Estimates, from a fitted model

# ML-estimated enthalpy of formation ΔH_f [eV/atom]; ML-estimated average atomic volume [Å^3]
U₀.₀₃Pu₁.₉₇O₃ -3.5 15.26
Rb₂NaPuCl₆ -2.3 31.0
PuIn₃AgSe₅S₂ -0.9 25.9
UIrO5 [Pbcm] -2.3 13.64
PoI₂ (polonium diiodide) -0.22 41.4
monoclinic ThZr₂O₆ [C2/m, monoclinic] -3.9 13.21
cubic U₀.₄₁Np₀.₅₉O₂ [Fm3̄m, cubic] -3.7 13.51
U₂O₃ (uranium sesquioxide) -3.4 14.75
U0.53Ti2.47O6 [C2/m] -3.4 11.43
UAsO₂F₇ -2.8 15.58
K2Mg5UZnO10 -2.8 12.79
tetragonal PuGeO₄ [I4₁/a, tetragonal] -2.8 11.78
U0.93Ti2.07O6 -3.4 12.24
UOGa -2.0 16.65
U3Sn -0.17 23.6
USO₅ -2.4 14.90